A fitted model's guesses for possibly hypothetical materials (not first-principles results)

- 1L WSe2 supported on TaS2: ML-r2SCAN+rVV10 with HSE06 band edges (remark: this method failed a lab check) electron barrier 1.94 eV
- Nb3W gate electrode on a-SiO2: ML-r²SCAN (remark: a learned potential made the glass; this method failed a lab check) effective work function 3.95 eV
- CdSe(10-10) covered by EuSi2: ML-r²SCAN interface energy -0.88 J/m²
- SbF5 (I4/m): ML-r2SCAN+rVV10 mean linear thermal expansion at 300 K 29.4 ppm/K
- LaMg10In8Ni9 (P31m): ML-r²SCAN plasma frequency 3.65 eV
- ZnMoTeO6 (P21212), Mo vacancy, in the growth that favours it most: ML-r2SCAN+rVV10 with HSE06 band edges (remark: further charges may be stable) formation energy with Fermi level in mid gap 4.64 eV
- Li2Ni3F8 (P4_2/mmc, #131): ML-r2SCAN+U hole mass 9.0 m_e
- Li7TaO6 (R3, #146): ML-HSE electronic permittivity 3.11
- TiTa2C3 (P-3m1): ML-r²SCAN plasma frequency 6.20 eV
- amorphous SiO2/HfO2 with an oxide layer of 75% In and 25% P: ML-r²SCAN (remark: a learned potential made the glass; this method failed a lab check; the HfO2 is largely crystalline) threshold shift -0.190 V
- Pmc21 AlInN2(010) [wurtzite (10-10)] on C2/m In2Si2O7(010): ML-r2SCAN+rVV10 (remark: this method failed a lab check) work of separation 2.07 J/m²
- (001)-oriented Sc2CrAuC surface (P4/mmm, #123): ML-RPBE adsorption energy of CH3 by RPBE 0.21 eV
- Ce2CuGe6 (Amm2, #38): ML-r²SCAN predicted band gap 0.00 eV
- (001)-oriented Fe2Rh6Ir surface (C2/m, #12): ML-r²SCAN surface energy 2.47 J/m2
- HfGe on O-terminated diamond(001): ML-r²SCAN interface energy -4.63 J/m²
- AlGaN2(10-10) covered by LaGe: ML-r2SCAN with HSE06 band edges (remark: this method failed a lab check) electron barrier 1.78 eV